Q: What does ML-r2SCAN give for the (001) V4MgCe3BaN12 surface (P2_1, No. 4)?
A: The IP is 3.92 eV.

Task: estimate the ML-r²SCAN+rVV10 result for the (131) Mo2MnCsO8 surface (C2/m, No. 12).
Answer: IP 6.42 eV

Task: estimate the ML-r2SCAN result for the (101) Na2GeN4 surface (Pnma, No. 62).
Answer: IP 3.56 eV

Task: estimate the ML-r²SCAN+U+rVV10 result for the (100) Lu2ZnO4 surface (Imma, No. 74).
Answer: IP 5.47 eV

Task: estimate the ML-r²SCAN+rVV10 result for the (0001) surface of AgBe4P3 (R-3m).
Answer: IP 3.79 eV

Task: estimate the ML-r2SCAN result for the (100) Ga2TlN3 surface (Cmc2_1, No. 36).
Answer: IP 5.62 eV

Task: estimate the ML-r2SCAN result for the (320) Ta2Cs4S11 surface (Pca2_1, No. 29).
Answer: IP 4.19 eV

Q: What does ML-r2SCAN give for the (0001) KPO3 surface (P6_322, No. 182)?
A: The IP is 5.22 eV.

Task: estimate the ML-r2SCAN result for the (12-32) surface of ErIn(BO3)2 (R-3) (remark: 4f levels left out).
Answer: IP 6.72 eV

Task: estimate the ML-r2SCAN result for the (110) surface of Ca2YSO5As (Cmc21).
Answer: IP 5.42 eV

Q: What does ML-r2SCAN give for the (110) ZnGeN2 surface (Pna2_1, No. 33)?
A: The IP is 5.37 eV.

Q: What does ML-r²SCAN+rVV10 give for the (101) Th2Sr3O7 surface (I4/mmm, No. 139)?
A: The IP is 4.56 eV.

Q: What does ML-r2SCAN give for the (100) TaNa7O6 surface (Pna2_1, No. 33)?
A: The IP is 3.12 eV.

Q: What does ML-r2SCAN give for the (001) SrSiAs3 surface (Pna2_1, No. 33)?
A: The IP is 4.24 eV.

Q: What does ML-r²SCAN+rVV10 give for the (001) surface of K3PmS3 (P21/m) (remark: 4f levels left out)?
A: The IP is 3.18 eV.

Q: What does ML-r2SCAN give for the (11-20) ordered Hg0.2Zn0.8Te surface (R3m, No. 160)?
A: The IP is 5.35 eV.

Task: estimate the ML-r²SCAN+rVV10 result for the (210) VAlMn3O7 surface (Fm-3m, No. 225).
Answer: IP 4.66 eV

Q: What does ML-r2SCAN give for the (010) surface of Sn2BSe2O (Pbca)?
A: The IP is 4.95 eV.

Q: What does ML-r2SCAN give for the (12-2) surface of La4MgTi3O12 (P-1)?
A: The IP is 2.87 eV.

Task: estimate the ML-r2SCAN result for the (11-20) PaAlZn2O6 surface (R-3, No. 148).
Answer: IP 6.46 eV

Q: What does ML-r2SCAN give for the (51-1) surface of Sc2Hf3N6 (C2/m)?
A: The IP is 4.22 eV.

Task: estimate the ML-r2SCAN result for the (010) Mg4RbAs3 surface (Cmcm, No. 63).
Answer: IP 2.96 eV

Task: estimate the ML-r2SCAN result for the (0001) SiSn2Se6 surface (P-31m, No. 162).
Answer: IP 6.17 eV

Q: What does ML-r2SCAN give for the (331) MnPb2TeO6 surface (Fm-3m, No. 225)?
A: The IP is 4.86 eV.